Learned estimates of DFT results for real and hypothetical materials (not calculations):

[ML-r2SCAN] PdAg4Ba5 (space group No. 72): R(550 nm) = 38.4 %
[ML-r2SCAN] LuOF (space group No. 166): averaged LO-phonon energy ELO = 62.1 meV
[ML-r2SCAN] Sn2Ag4GaZn2Zr3 (space group No. 47): cohesive energy Ec = 3.64 eV atom⁻¹
[ML-r²SCAN+rVV10 shifted to the HSE06 gap] CaHgTl2Br8 (space group R-3): birefringence value (Δn) at λ = 589 nm = 0.078
[ML-HSE06] Sn4Sr4O11 (space group No. 1): predicted smallest same-k valence-to-conduction gap with SOC = 2.31 eV
[ML-r2SCAN] GaAu3Pd12 (space group No. 123): imaginary part of the interband dielectric function at 5 eV = 5.18
[ML-r2SCAN] CoZrB4 (space group No. 55) (remark: probably metallic, and in good metals electrons carry most of the heat): minimum lattice thermal conductivity κ_min = 2.67 W/m·K
[ML-r²SCAN+rVV10] Al9SbTe9As2 (space group No. 8): specific heat cv at 298 K = 0.289 J/g·K
[ML-r2SCAN] LaAg2Ba (space group No. 166): density = 6.17 g/cc
[ML-r2SCAN] LuTi3O8 (space group No. 166): rms Fermi velocity ⟨v_F²⟩^(1/2) = 1.64 ×10⁵ m/s
[ML-optB86b-vdW] Pt8Pd8Ni8Sc7Hf (space group No. 164): total magnetic moment per atom = 0.001 Bohr magnetons per atom
[ML-r²SCAN+rVV10 with HSE06 band edges] ordered In0.5Al0.5As (space group No. 115), erbium on the indium site, growth conditions giving the lowest defect formation energy (remark: further charges may be stable): formation energy at the VBM for charge state 0 = 1.74 eV
[ML-r2SCAN] SrVO6Sb (space group No. 14): electronic polarizability volume = 15.1 Å³ per formula unit
[ML-HSE06] Cd2TePo (space group No. 122): predicted smallest same-k valence-to-conduction gap with SOC = 0.38 eV
[ML-r²SCAN+rVV10] C10H7N3O5Ba (space group No. 9): cohesive energy Ec = 5.35 eV atom⁻¹
[ML-r2SCAN] HoO2C2 (space group No. 127): Debye characteristic temperature = 461 K
[ML-r²SCAN+rVV10] TlSbSe4 (space group No. 187): best-axis ρλ = 113 ×10⁻¹⁶ Ω m²
[ML-r2SCAN] In6MoO12 (space group R-3): vibrational Helmholtz energy A_vib at 1000 K = -245 meV/atom
[ML-r²SCAN+rVV10] Sr2LaIn2Bi4 (space group C2/m): ΔEf with SOC = -0.71 eV atom⁻¹
[ML-r²SCAN+rVV10] ZnPtS4 (space group P2/m), at 300 K: percentage of lattice thermal conductivity from wave-like tunnelling = 1.0
[ML-r²SCAN+rVV10 with HSE06 band edges] ZnHgCa2Se4 (space group No. 121), mercury-on-zinc antisite defect, growth conditions giving the lowest defect formation energy (remark: further charges may be stable): formation energy at the VBM for charge state 0 = -0.08 eV
[ML-r2SCAN] SnGa3Au4Ba2 (space group No. 115): Young's modulus = 55 GPa
[ML-r2SCAN] Hf6Ga3Fe3Au2 (space group P-6): predicted band gap with SOC = 0.00 eV
[ML-r²SCAN+rVV10] amorphous lanthanum bismuth tungsten oxide (Bi/(La+Bi+W) = 0.44, W/(La+Bi+W) = 0.05) (remark: a learned potential made the glass): cation coordination number (mean) = 5.61